Estimates, from a fitted model

# ML-estimated E_g [electron volts]; ML-estimated Debye temperature θ_D [K]; ML-estimated Young modulus [GPa]; ML-estimated high-frequency dielectric constant
Ba2.94Ca0.06N2 = 0.9, 171, 37.5, 7.5
Eu0.8Gd0.2ScO3 = 3.6, 484, 215, 4.3
CsLi2Hf3BiS9 = 1.5, 240, 64, 6.7
Na3SrErGeO6 = 4.6, 406, 105, 3.0
Ba11V6O26 (P-1) = 3.4, 309, 74, 3.5
Ag2WSe4 = 1.6, 136, 24.4, 7.0
Zn4.8GaTi0.2O7 = 3.2, 446, 137, 3.7
MgBiO3 = 2.1, 395, 160, 5.1
Gd2Se3O9 = 4.7, 271, 56, 3.6
KNdPbSe4 = 1.4, 161, 34.2, 7.5
Cs2SnBr4.5Cl1.5 = 3.3, 117, 14.1, 3.1
Ba0.98Eu0.02ZrO3 = 4.7, 540, 242, 4.4
CaTmAgSe3 = 2.2, 223, 69, 6.6
KEr2CuTe4S2 = 0.73, 183, 49.9, 8
Gd3Ga4.85Rh0.15O12 = 4.3, 509, 215, 3.8
Sr3LaP3 = 1.2, 281, 73, 9
B2K3Nb0.9S12Ta2.1 = 2.0, 243, 43.0, 5.9
Ga0.13In0.87As0.76Sb0.24 = 0.32, 239, 69, 13
Nd0.8Gd0.2TeCl = 1.5, 224, 70, 8.0
Sb2Sn2Te5 = 0.45, 168, 45.5, 44
CuNb2S12Tl3 (P2_1/c) = 1.2, 195, 35.7, 7.2
La2NiGeO6 = 3.3, 460, 190, 4.5
Cs1.56Ni0.56Ti7.44O16 = 2.6, 506, 162, 4.8
Ga2ZnTeS3 (P1) = 2.9, 286, 70, 6.1
SnGeSb2Se5 = 0.9, 200, 49.5, 24
Rh2Se3 = 0.53, 302, 141, 23
CaCl1.5Br0.5 = 7.1, 229, 29.8, 2.8
Ba3FeSe4Cl = 1.3, 200, 46.6, 5.5
SnHf2Se6 (R3) = 0.9, 188, 52, 9
Se0.25Te0.75 = 0.66, 153, 39.7, 20
Ta10.8Sb0.2Ag5S30 = 1.1, 216, 60, 14
Bi2Te0.8Se0.2I2O11 = 3.3, 235, 63, 4.7